Output of a DFT surrogate for materials that may not exist (not simulated directly)

Crystal & Space group & Functional & Formation energy from the elements [eV atom⁻¹] \\
\hline
tetragonal Ba$_3$Hf$_6$Ge$_4$B$_8$ & I-4m2 & ML-r2SCAN+rVV10 & -0.7 \\
tetragonal YAl$_{17}$In$_7$Pd$_4$ & P4mm & ML-DFT-r2SCAN & -0.3 \\